{"compound": "S2 Sn1", "space_group": "P-3m1", "system": "N(S), in the growth that favours it most", "method": "ML-r2SCAN+rVV10 with HSE06 band edges", "remark": "further charges may be stable", "defect formation energy at mid-gap [eV]": 3.19}
{"compound": "Ho2 O12 S3", "space_group": "R32", "system": "Cl(O), in the growth that favours it most", "method": "ML-r2SCAN with HSE06 band edges", "remark": "further charges may be stable", "defect formation energy at mid-gap [eV]": 1.98}
{"compound": "C1 Li1 Na1 O7 Sb1 Sc1", "space_group": "P-1", "system": "Va(Na), in the growth that favours it most", "method": "ML-r2SCAN with HSE06 band edges", "remark": "further charges may be stable", "defect formation energy at mid-gap [eV]": 0.32}
{"compound": "Ge1 Li1 S1 Se1", "space_group": "C2/m", "system": "Tb(Li), in the growth that favours it most", "method": "ML-r2SCAN with HSE06 band edges", "remark": "further charges may be stable", "defect formation energy at mid-gap [eV]": 1.59}
{"compound": "Ga1 Nd1 O5 Si1", "space_group": "Pnma", "system": "Va(O), in the growth that favours it most", "method": "ML-r2SCAN with HSE06 band edges", "remark": "further charges may be stable", "defect formation energy at mid-gap [eV]": 1.19}
{"compound": "BaGe2P2", "space_group": "P42mc", "system": "S on P's site, in the growth that favours it most", "method": "ML-r2SCAN with HSE06 band edges", "remark": "further charges may be stable", "defect formation energy at mid-gap [eV]": 1.25}
{"compound": "Ga2 In1 Li1 S4", "space_group": "P2_1", "system": "Va(In), in the growth that favours it most", "method": "ML-r2SCAN with HSE06 band edges", "remark": "further charges may be stable", "defect formation energy at mid-gap [eV]": 0.12}
{"compound": "B2 Gd1 O10 Si2 Y1", "space_group": "P-1", "system": "Dy(Gd), in the growth that favours it most", "method": "ML-r2SCAN with HSE06 band edges", "remark": "further charges may be stable", "defect formation energy at mid-gap [eV]": 0.14}
{"compound": "ZnAl2O4", "space_group": "Imma", "system": "Mg on Al's site, in the growth that favours it most", "method": "ML-r2SCAN with HSE06 band edges", "remark": "further charges may be stable", "defect formation energy at mid-gap [eV]": -0.20}
{"compound": "ordered Ga0.875Al0.125P", "space_group": "F-43m", "system": "Ca(Al)", "method": "an ML model of the study of a defect (r2SCAN, against HSE06's band edges)", "remark": "further charges may be stable", "defect formation energy E_f (EF at midgap, most favorable chemical potentials) [eV]": 2.10}
{"compound": "Nd2 O10 Si3 Sr1", "space_group": "P-1", "system": "Dy(Sr), in the growth that favours it most", "method": "ML-r2SCAN with HSE06 band edges", "remark": "further charges may be stable", "defect formation energy at mid-gap [eV]": -0.53}
{"compound": "Bi3 In1 Se8 Sn2", "space_group": "C2/m", "system": "N(Se), in the growth that favours it most", "method": "ML-r2SCAN+rVV10 with HSE06 band edges", "remark": "further charges may be stable", "defect formation energy at mid-gap [eV]": 2.67}